Estimated by a model fitted to DFT

Ge (space group Fd-3m), migration of interstitial carbon, diamond-cubic, charge -2 by ML-estimated r2SCAN => activation energy for migration 0.58 eV
quartz-type GeO2, Cu_Ge-F_O complex by ML-HSE06 (remark: shallow levels aren't counted) => thermodynamic charge transition level (+1/0) from the valence band 0.7 eV
monoclinic HfO2 (space group P21/c), extra, interstitial fluorine atom beside a copper atom at an interstitial site by ML-HSE06 => binding energy of the +2 complex 0.57 eV
alpha-SnO (space group P4/nmm), one As atom in place of a host O atom as a nearest neighbour of a single O atom replacing Sn by ML-predicted HSE06 => binding energy (positive if they attract) (As_O(-1) + O_Sn(0) → As_O–O_Sn(-1)) 1.11 eV
α-quartz SiO2, Y-on-Si substitution and an interstitial O atom side by side by ML-predicted HSE06 => defect-pair binding energy for Y_Si(0) + O_i(0) → Y_Si–O_i(0) 1.9 eV
2H-MoS2 (space group P63/mmc), Ga occupying one Mo site in the first coordination shell of a single P atom replacing S by ML-estimated HSE06 (remark: shallow levels aren't counted) => transition level above valence band (-2/-3) 1.08 eV
rutile TiO2, Na on Ti's site next to Zn on Ti's site by ML-estimated HSE06 (remark: shallow levels aren't counted) => transition level above valence band (0/-1) 0.27 eV
SiC (space group F-43m), Cu_Si–V_Si pair with charge +1, 3C by estimated r2SCAN => migration enthalpy 4.29 eV
tetragonal SrTiO3, Cl on O's site next to Y on Ti's site by ML-estimated HSE06 => binding energy, neutral complex from neutral partners 3 eV
ZnSe, Ta(i)(+4), zinc-blende by estimated r2SCAN => hopping barrier for long-range diffusion 1.59 eV
alpha-Al2O3 (space group R-3c), Hf_Al substitution next to substitutional Y on the Al sublattice by surrogate HSE06 => binding energy of the neutral pair 0.5 eV
zinc-blende GaSb, Si on Sb's site next to W on Ga's site by ML-estimated HSE06 (remark: shallow levels aren't counted) => ε(0/-1) − E_V 0.75 eV